| Compound | Functional | Gibbs free energy of grain boundary segregation [eV] |
|---|---|---|
| N in an hcp Co matrix (T = 600 K) | ML-DFT (r2SCAN) | -0.52 |